bilayer InSiS3 by ML-r²SCAN+rVV10 (remark: this method failed a lab check) → separation energy per unit area 0.242 J/m²
stetindite (CeSiO4), at 300 K by ML-r²SCAN → isotopically pure κ_ph 11.7 W/(m K)